Estimated by a model fitted to DFT

surrogate r²SCAN+rVV10 predicts that a tetragonal PdHg (110)/cubic CdF₂ (110) stack (remark: this method failed a lab check: work of separation) has a work of separation of 0.69 J/m².